These calculated values have been blurred a little, so none is exact.

Question: For wide sample 3 of the a-Ti0.50(Si,Ge)0.50/Si0.5Ge0.5 interface with the Ge atom at film site 15 replaced by Ga (coordination shell of 6 Ti, 1 Ge and 1 Si), what is the impurity segregation energy from the bulk in approximate HSE06 with spin–orbit coupling? Answer: about -0.5 eV.
Estimated impurity segregation energy from the bulk for the phosphorus dopant replacing germanium at site 4 of atomic plane 3 (coordinated by 3 Ge and 1 Si) at the interface between Si0.5Ge0.5 and amorphous Ti0.50(Si,Ge)0.50, sample 4 (approximate r2SCAN (VASP, relaxed)): about -0.4 eV.
The grain boundary segregation free energy for B in hcp Co at 500 K, according to approximate DFT (r2SCAN), is about -1.01 eV.
The (+/0) charge transition level above the VBM for a fluorine–silicon defect pair (F_O–Si_Hf) in hafnon (hafnium(IV) silicate), according to approximate PBE0, is about 4.9 eV.
